Q: What does ML-r²SCAN with hybrid band edges give for amorphous P0.6Hf0.4O2.3 on InAs (remark: a learned potential made the glass; this method failed a lab check)?
A: The conduction band offset (CBO, the insulator relative to the semiconductor) is 4.8 eV.

Q: What does ML-r²SCAN+rVV10 with HSE06 band edges give for the Rh (111)/ML BiOBr junction (remark: this method failed a lab check)?
A: The n-type SBH is -0.3 eV.

Task: estimate the ML-r²SCAN+U result for a neutral C vacancy (VC) in CuH2CPO6 (C2/m, monoclinic) (C-rich limit).
Answer: E_f 3.2 eV

Task: estimate the ML-r²SCAN+rVV10 with HSE06 band edges result for monolayer α-In2Se3 (octahedral In down) on Bi(01-12) (remark: this method failed a lab check).
Answer: n-type SBH -0.4 eV